Wherever a method is named below, the value is a machine-learned estimate of what it would give, not a calculation or measurement. Some random noise has been added.

For a complex of a vacant Se site and one Cl atom in place of a host Se atom at nearest-neighbour separation in bulk 2H-WSe2 (remark: all defects neutral), the pair binding energy expected from estimated HSE06 is 0.4 eV.
What does estimated HSE06 give for the pair binding energy of a complex of an added Ti atom on top of the layer and an added Zr atom on top of the layer at nearest-neighbour separation in monolayer WSe2 (remark: all defects neutral)? 2.4 eV.
Next is a single Al atom replacing Mo and a vacancy on the Se sublattice in adjacent positions in the monolayer MoSe2 lattice, where estimated HSE06 puts the pair binding strength (energy by which the neutral pair lies below its separate neutral constituents) at about 2.2 eV.
Estimated HSE06 | a single Y atom replacing Ga directly beside a single Pd interstitial in zinc-blende GaSb | complex binding energy (sum of the two neutral formation energies minus that of the neutral pair) | about 1.43 eV
System: P occupying one S site paired with an interstitial O atom at nearest-neighbour distance in ZnS; functional: estimated HSE06; binding energy (cost of moving the two defects far apart, all species neutral): about 1.95 eV.
Modelling a complex of Au occupying one Zn site and substitutional Mn on the Zn site at nearest-neighbour separation in ZnS (remark: all defects neutral) with estimated HSE06, one finds that the defect-defect binding energy is 3.1 eV.
